Values estimated by a neural network (not calculations):

[ML-r²SCAN] monoclinic Ba2ZnAgAu (P2/c, monoclinic): shear modulus = 10 GPa
[ML-r2SCAN on a learned potential's paths] orthorhombic Mg2NbN3 (Fddd, orthorhombic), N interstitial migration, path: the easiest: diffusion energy barrier = 0.9 eV
[ML-HSE] cubic Sn3IrF3 (Im-3, cubic), (310)-oriented surface, from the bulk band edges: VBM depth below vacuum = 5.2 eV
[ML-GGA-PBEsol] tetragonal Cd2CuPdO2 (P4/mmm, tetragonal): shear modulus = 30 GPa